Machine-learning estimates, not calculations

rhombohedral Ba2NF(10-14) with an orthorhombic Au2O3(110) overlayer by estimated r2SCAN+rVV10 => work of separation per unit area 3.73 J/m^2